Estimated by a model fitted to DFT

surrogate HSE06 run on HfZrO4 (Pc), substitutional iron on the zirconium sublattice paired with the oxygen vacancy, an ordered alloy finished: binding energy for Fe_Zr(-2) + v_O(+2) → Fe_Zr–v_O(0) = 1.61 eV
estimated HSE06 run on Cu2O (Pn-3m), sulfur on the oxygen site paired with a sodium atom at an interstitial site finished: binding energy (positive if they attract) (S_O(0) + Na_i(+1) → S_O–Na_i(+1)) = 0.08 eV
ML-predicted HSE06 run on rock-salt MgO, In_Mg-Cr_i pair finished: complex binding energy with E_F at mid-gap = -0.43 eV
ML-predicted HSE06 run on α-quartz SiO2, P substituting for O adjacent to Cr at an interstitial site finished: binding energy, neutral complex from neutral partners = 2.96 eV
ML-predicted HSE06 run on ZrSiO4 (I41/amd), Be on the Si sublattice next to an empty Si lattice site finished: binding energy (positive if they attract) (Be_Si(-2) + v_Si(0) → Be_Si–v_Si(-2)) = 0.41 eV
estimated HSE06 run on β-Si3N4, one Mg atom in place of a host Si atom next to one S atom in place of a host N atom finished: binding energy with pair and constituents neutral = 5.5 eV
estimated HSE06 run on monoclinic Ga2O3, nearest-neighbor pair of a H_i interstitial and substitutional I on the O sublattice finished: binding energy (attraction positive) for I_O(+2) + H_i(+1) → I_O–H_i(+3) = -0.58 eV
estimated HSE06 run on monoclinic HfO2, Y at a site normally held by Hf adjacent to a single As atom replacing O finished: binding energy for As_O(-1) + Y_Hf(-1) → As_O–Y_Hf(-2) = -0.21 eV